Estimated by a model fitted to DFT

{"compound": "1T'-MoTe2(001) with a C15 YPt2(111) overlayer", "method": "estimated r2SCAN+rVV10", "ideal work of separation (W_sep) [J/m2]": 1.58}
{"compound": "trigonal CaMg2Sb2(0001) with an orthorhombic Rb2Se3(110) overlayer", "method": "estimated r2SCAN+rVV10", "ideal work of separation (W_sep) [J/m2]": 0.38}
{"compound": "monoclinic Ga4GeO8(001) with a tetragonal Ba2SnO4(001) overlayer", "method": "estimated r2SCAN+rVV10", "ideal work of separation (W_sep) [J/m2]": 1}
{"compound": "Sr(001)/KBr(001) stack", "method": "estimated r2SCAN+rVV10", "remark": "this method failed a lab check: a work of adhesion's change between two substrates", "separation work [J/m2]": 0.29}
{"compound": "trigonal CaSb2O6(11-20) with a tetragonal Nb3Si2(110) overlayer", "method": "estimated r2SCAN+rVV10", "remark": "this method failed a lab check: work of separation", "ideal work of separation (W_sep) [J/m2]": 3.88}
{"compound": "tetragonal Ta2Se(001) with an orthorhombic PdGe(111) overlayer", "method": "estimated r2SCAN+rVV10", "ideal work of separation (W_sep) [J/m2]": 0.96}
{"compound": "Pb(001)/ε-TaN-structured TaN(11−20) stack", "method": "estimated r2SCAN+rVV10", "remark": "this method has passed no lab check, and failed one on pairs that react", "separation work [J/m2]": 0.77}
{"compound": "I41md TaAs(103) on I4/mmm Hf3Te2(001)", "method": "estimated r2SCAN+rVV10", "ideal work of separation (W_sep) [J/m2]": 0.35}